ML-DFT (r2SCAN) predicts that monoclinic Rb2CuV2O4(AsO4)2 [P21/c] has a m*_DOS (electrons) of 11.4 m_e.

ML-r2SCAN+rVV10 predicts that the bcc Li (110)/orthorhombic ZrGeTe4 (010) interface has a shortest nearest-neighbour distance across the interface of 2.60 Å.

ML-r2SCAN+U gives monoclinic Ge2B10Pd3O20 [C2] an elastic constant C33 of 193 GPa.

ML-r2SCAN+rVV10 shifted to the HSE06 gap predicts that triclinic Mg15ZnSiAg8S22 [P1] has a limiting efficiency of a 0.5-micrometre-thick solar cell based on the direct absorption spectrum of 2.1 %.

ML-r2SCAN shifted to the HSE06 gap + spin-orbit coupling predicts that trigonal LiKThCl6 [P-31c] has a V-number of 45.7.

ML-hybrid DFT (HSE06) gives triclinic FO3 [P-1] a predicted smallest direct gap including spin–orbit coupling (SOC) of 3.90 eV.

ML-DFT (r2SCAN) gives Ca2HfCu9 [R-3m] a resistivity–mean free path product (ρλ) of 14.3 ×10⁻¹⁶ Ω m².

ML-DFT (r2SCAN) predicts that orthorhombic ZrScCu3NiPd4 [Amm2] has an ε″ (interband, 5 eV) of 8.09.

ML-DFT (r2SCAN) gives tetragonal ordered Ta0.5Nb0.5Ir3 [P4/mmm] a T_lum (film thickness 10 nm) of 10.4 %.

ML-DFT (r2SCAN) gives orthorhombic LaFe4Rh2 [Cmmm] a magnetic polarization J of 1.340 T.

ML-r2SCAN+rVV10 gives Imm2 Cu2SnTe3(010) on R-3m Bi(01-12) a shortest nearest-neighbour distance across the interface of 2.77 Å.

ML-DFT (r2SCAN) predicts that Ba6Ag2AuO [P21/c] has an elastic constant C44 of 10.3 GPa.